This document contains no calculations or measurements, only machine-learned estimates of what each named method would give. Some random noise has been added.

The ML-predicted HSE06 value of the pair binding energy for a defect pair in Ge (Fd-3m) with one Mo atom in place of a host Ge atom next to substitutional Mn (remark: all defects neutral) is about 1.9 eV.
The relaxed separation work obtained with ML-predicted r2SCAN for RuO2(110) (rutile structure) covered first with a sheet density of 1.2e15 Al atoms per cm² and then with Pt(001) (remark: not checked against measurements) is 3.6 J/m2.
In the case of an extra Mo atom between lattice sites immediately neighbouring the Al_Sn substitutional defect in SnO2, the neutral-state binding energy from ML-predicted HSE06 is 4.3 eV.
[ML-predicted HSE06] The neutral-state binding energy for silicon containing a substitutional Au atom and one Sb atom in place of a host Si atom as nearest neighbours is 0.9 eV.
Method: ML-predicted HSE06; property: total association energy (energy released when the vacancy and all dopants come together, all species neutral); structure: a vacancy with one As and two B on neighbouring lattice sites in germanium; value: 2.1 eV.
In the ML-predicted HSE06 description of Hf at an interstitial site and Cr substituting for Ge in adjacent positions in the Ge lattice, the pair binding energy (neutral charge states, negative if unbound) is about 2.7 eV.
